Estimates, from a fitted model

For each compound: ML-estimated mean atomic volume [Å³ per atom]; ML-estimated highest phonon frequency [cm⁻¹]
Cd2Sn2As3P is 27.1 329
monoclinic P4Rh (#15) is 16.02 504
Ga2Sc6Sr7S19 is 22.8 416
NbCu0.04Ni0.96P is 13.04 441
Pb2Ca3NaO7F3 is 13.79 683
monoclinic Ca2Ge7Cl (#11) is 22.1 274
BC5F5 is 12.63 2044
TlZr2 is 22.4 198